Values estimated by a neural network (not simulated directly):

According to ML-r²SCAN, KY8Mg2Au4 (Pmmm) has a bulk resistivity at room temperature of 87 uOhm cm.
According to an ML model of a learned potential, amorphous Ga–Ge–Si–Se (20 at.% Ga, 13 at.% Ge, 17 at.% Si and 50 at.% Se) has a ρ_mass of 4.18 g/cc.
At the ML-r²SCAN level, monoclinic Pd2Ag5 (C2/m, #12) shows a K0 of 125 GPa.
At the ML-r2SCAN with HSE06 band edges level, the dicobalt silicide–silicon(100) interface, with interfacial Al (remark: this method failed a lab check) shows an electron Schottky barrier of 0.58 eV.
At the ML-r²SCAN level, monoclinic Si9S16 (Pm, #6) shows a predicted VBM–CBM gap of 2.33 eV.
According to ML-r2SCAN and HSE06, monoclinic Gd5O4(SeO3)2Cl3 (C2/m, #12) has a static dielectric constant κ of 16.5.
At the ML-r²SCAN level, a (100)-oriented tetragonal SrTaO2N surface (I4/mcm, #140) (from the bulk band edges) shows an ionisation energy of 4.90 eV.
According to ML-RPBE, the (210) surface of HfTa3C4 (Pm-3m) has a RPBE ΔE_ads(*O) of -0.80 eV.
According to ML-r2SCAN+rVV10 with HSE06 band edges, the I-42d CaGeN2(101)/P-3m1 Ag2BaS2(0001) interface, coincidence cell 2 has a hole barrier from the film into the substrate of 0.20 eV.
At the ML-r2SCAN+rVV10 level, monoclinic Cu4HfO4 (P2, #3) shows a mean κ_lat at 300 K with no phonon–isotope scattering (r2SCAN phonon BTE) of 2.27 W m-1 K-1.
According to ML-r²SCAN, monoclinic Hf7GeBi2Sb8 (Pm, #6) has a K0 of 93 GPa.
At the ML-r²SCAN level, cubic HfPd5 (F-43m, #216) shows an ωp of 4.02 eV.
According to ML-r²SCAN, an AlW gate on zirconia (remark: a learned potential made the glass; this method failed a lab check) has an effective work function (EWF) of 3.71 eV.
At the ML-r²SCAN level, a (112)-oriented tetragonal Nb2HfSi surface (P4_2/mmc, #131) shows a WF of 3.64 eV.
According to ML-r²SCAN, amorphous YHfOx (Y:Hf = 88:12) (remark: a learned potential made the glass) has a static k value of 18.7.
At the ML-r2SCAN+U level, rhombohedral Lu2Li6ScIn3O12 (R-3, #148) shows a predicted VBM–CBM gap of 3.90 eV.